Calculated results with some random noise added

approximate HSE06 predicts that Si on Hf's site next to interstitial H in monoclinic HfO2 has a complex binding energy for total charge -1 of 1.75 eV.